{"formula": "ZnO (000-1) covered by TaAl₃", "xc": "ML-r2SCAN", "interfacial energy [J/m^2]": -3.39}
{"formula": "AlAs (110) covered by NbAl₃", "xc": "ML-r2SCAN", "interfacial energy [J/m^2]": 1.45}
{"formula": "Sc2Pt on Si(001), with segregated Li", "xc": "ML-r2SCAN", "interfacial energy [J/m^2]": 0.11}
{"formula": "Ni2Ge on InAs(110)", "xc": "ML-r2SCAN", "interfacial energy [J/m^2]": 1.00}
{"formula": "CdZnTe₂ (110) covered by ScGe", "xc": "ML-r2SCAN", "interfacial energy [J/m^2]": 0.11}
{"formula": "V3Rh on InAlP2(001)", "xc": "ML-r2SCAN", "interfacial energy [J/m^2]": 0.36}
{"formula": "ZnS (001) covered by YPd₃", "xc": "ML-r2SCAN", "interfacial energy [J/m^2]": 0.01}
{"formula": "AlSb (110) covered by MoAl₅", "xc": "ML-r2SCAN", "interfacial energy [J/m^2]": 1.26}
{"formula": "CdSe (0001) covered by VAu₂", "xc": "ML-r2SCAN", "interfacial energy [J/m^2]": 0.56}
{"formula": "diamond (001) covered by Cr₃Ge", "xc": "ML-r2SCAN", "interfacial energy [J/m^2]": 4.47}
{"formula": "3C-SiC (110) covered by Ta₅B₆", "xc": "ML-r2SCAN", "interfacial energy [J/m^2]": 2.63}
{"formula": "AlGaAs₂ (110) covered by ZrGe₂", "xc": "ML-r2SCAN", "interfacial energy [J/m^2]": 0.65}
{"formula": "InGaP₂ (001) covered by ZrVSi", "xc": "ML-r2SCAN", "interfacial energy [J/m^2]": -0.38}
{"formula": "6H-SiC (0001) covered by YRh₅", "xc": "ML-r2SCAN", "interfacial energy [J/m^2]": -0.44}
{"formula": "VB2 on Si(001), with segregated Ag", "xc": "ML-r2SCAN", "interfacial energy [J/m^2]": 1.75}
{"formula": "α-Ga₂O₃ (0001) covered by Zr₅Si₃", "xc": "ML-r2SCAN", "interfacial energy [J/m^2]": -3.47}
{"formula": "GaN (10-10) covered by TiSi₂", "xc": "ML-r2SCAN", "interfacial energy [J/m^2]": 1.19}
{"formula": "Rh2P on InGaP2(110)", "xc": "ML-r2SCAN", "interfacial energy [J/m^2]": 0.77}
{"formula": "Si (111) covered by NbAu₂", "xc": "ML-r2SCAN", "interfacial energy [J/m^2]": 0.80}
{"formula": "AlN (000-1) covered by Y₂Au", "xc": "ML-r2SCAN", "interfacial energy [J/m^2]": 1.21}
{"formula": "AlP (001) covered by NbN", "xc": "ML-r2SCAN", "interfacial energy [J/m^2]": 0.27}
{"formula": "Zr5Si3 on diamond(001)", "xc": "ML-r2SCAN", "interfacial energy [J/m^2]": 3.67}
{"formula": "6H-SiC (000-1) covered by Zr₃Si₂", "xc": "ML-r2SCAN", "interfacial energy [J/m^2]": 1.79}
{"formula": "ZnO (000-1) covered by Ta₂Co", "xc": "ML-r2SCAN", "interfacial energy [J/m^2]": -1.92}
{"formula": "AlN (10-10) covered by CoSi", "xc": "ML-r2SCAN", "interfacial energy [J/m^2]": 2.66}
{"formula": "6H-SiC (0001) covered by Mo₂N", "xc": "ML-r2SCAN", "interfacial energy [J/m^2]": 1.11}
{"formula": "4H-SiC (0001) covered by YNi", "xc": "ML-r2SCAN", "interfacial energy [J/m^2]": 1.06}
{"formula": "6H-SiC (0001) covered by ReSi", "xc": "ML-r2SCAN", "interfacial energy [J/m^2]": 1.99}
{"formula": "TaN on Ge(111)", "xc": "ML-r2SCAN", "interfacial energy [J/m^2]": -0.21}
{"formula": "Si (111) covered by LaS, with Er segregation", "xc": "ML-r2SCAN", "interfacial energy [J/m^2]": 0.34}
{"formula": "SiGe (110) covered by Ti₂Ga₃", "xc": "ML-r2SCAN", "interfacial energy [J/m^2]": 0.77}
{"formula": "ZnO (10-10) covered by AgZn", "xc": "ML-r2SCAN", "interfacial energy [J/m^2]": 0.92}